At the ML-r2SCAN level, K3TmP2S8 [P-3m1] shows a m_h* along c of 5.6 mₑ.
At the ML-r2SCAN+U+rVV10 level, TcMnBr6 [P-31m] shows a m_h* along c of 4.0 mₑ.
According to ML-r2SCAN+rVV10, C4H4BrRbN2O3 [P21/c] has a m_h* along c of 8.2 mₑ.
According to ML-r2SCAN, Rb3As2NF18 [P-1] has a m_h* along c of 27.9 mₑ.
According to ML-r2SCAN, Tl2Se3O12 [Pbcn] has a m_h* along c of 7.9 mₑ.
At the ML-r2SCAN level, La3Ti2Ag4RhS12 [Cm] shows a m_h* along c of 0.82 mₑ.
According to ML-r2SCAN, SrMg2(SO4)3 [R-3m] has a m_h* along c of 7.8 mₑ.
At the ML-r2SCAN level, Cs4KCuO3 [Immm] shows a m_h* along c of 5.6 mₑ.
At the ML-r2SCAN level, PdBr2 [Pbca] shows a m_h* along c of 2.44 mₑ.
According to ML-r2SCAN+rVV10, NaSbSeS [P21] has a m_h* along c of 0.47 mₑ.
According to ML-r2SCAN+rVV10, ordered In0.5Ga1.5Se3 [P21/m] has a m_h* along c of 2.14 mₑ.
According to ML-r2SCAN+rVV10, CsPrS2 [R-3m] has a m_h* along c of 3.5 mₑ.
At the ML-r2SCAN+rVV10 level, Ba9As4S15 [R3m] shows a m_h* along c of 3.4 mₑ.
According to ML-r2SCAN+U, CaNi(TiO3)2 [R-3] has a m_h* along c of 12.3 mₑ.
According to ML-r2SCAN+rVV10, LiAgH2 [P3m1] has a m_h* along c of 1.04 mₑ.
At the ML-r2SCAN+U level, Ca4MnO6 [R-3c] shows a m_h* along c of 4.3 mₑ.
At the ML-r2SCAN level, K2ZrO2(O2) [P-1] shows a m_h* along c of 6.3 mₑ.
According to ML-r2SCAN, K2Li2CaHf2F14 [P-1] has a m_h* along c of 19.0 mₑ.
According to ML-r2SCAN, BaCaZnN2 [I4mm] has a m_h* along c of 2.27 mₑ.
At the ML-r2SCAN+rVV10 level, C8H5FeNO2W [P21/m] shows a m_h* along c of 12.6 mₑ.
According to ML-r2SCAN, CaMgO2 [P4/mmm] has a m_h* along c of 1.40 mₑ.
At the ML-r2SCAN+rVV10 level, Ba5P2O2 [Ima2] shows a m_h* along c of 1.63 mₑ.
At the ML-r2SCAN level, FrP2O4(IO3)3 [Ima2] shows a m_h* along c of 3.3 mₑ.
At the ML-r2SCAN level, LiSr2ReH6 [P-3m1] shows a m_h* along c of 7.9 mₑ.
According to ML-r2SCAN, CePtN3 [P1] has a m_h* along c of 1.51 mₑ.
At the ML-r2SCAN+rVV10 level, BiTeF [P3m1] shows a m_h* along c of 0.63 mₑ.
At the ML-r2SCAN level, CaYO2Cl [C2/m] shows a m_h* along c of 5.6 mₑ.
At the ML-r2SCAN level, CuHgSeF [Pbam] shows a m_h* along c of 2.19 mₑ.
At the ML-r2SCAN+rVV10 level, Zn3LaInS6 [R-3c] shows a m_h* along c of 1.66 mₑ.
According to ML-r2SCAN, Y3Zn2Sb3O14 [R-3m] has a m_h* along c of 3.4 mₑ.
According to ML-r2SCAN, ordered Hg0.5Zn0.5S [R3m] has a m_h* along c of 1.92 mₑ.
At the ML-r2SCAN level, Na6Sr3Y2UB2O15 [P-1] shows a m_h* along c of 5.1 mₑ.